Machine-learning estimates for possibly hypothetical materials

We ran ML-r²SCAN with hybrid band edges on Ta0.6Y0.4O2.1/GaP (remark: a learned potential made the glass; this method failed a lab check) and found that its CBO (Ta0.6Y0.4O2.1 relative to GaP) is 1.00 eV.
We ran ML-r²SCAN with hybrid band edges on Si0.6Sc0.4O1.1N0.47/4H-SiC (remark: a learned potential made the glass; this method failed a lab check) and found that its CBO (Si0.6Sc0.4O1.1N0.47 relative to 4H-SiC) is 1.58 eV.
We ran ML-r²SCAN with hybrid band edges on Ti0.8Al0.2O1.9/GaN (remark: a learned potential made the glass; this method failed a lab check) and found that its CBO (Ti0.8Al0.2O1.9 relative to GaN) is 0.81 eV.
We ran ML-r²SCAN with hybrid band edges on La0.9Mg0.1O1.45/Ge (remark: a learned potential made the glass; this method failed a lab check) and found that its CBO (La0.9Mg0.1O1.45 relative to Ge) is 2.78 eV.